Estimates, from a fitted model

Columns: ML-estimated elastic stiffness constant C11 [gigapascals]; ML-estimated thermal conductivity [W m⁻¹ K⁻¹]
SbBr5 11.4 0.79
YbW3 328 24
V0.93W0.07 246 23
NdGa2Ni2 146 18
Mn2.43Fe0.47Ca0.1164Sr0.0036Al1.98Si3O12 307 4.3
KBa2H5 51 2.5
Tm0.75Zr0.25 90 12
PO 29.3 7.7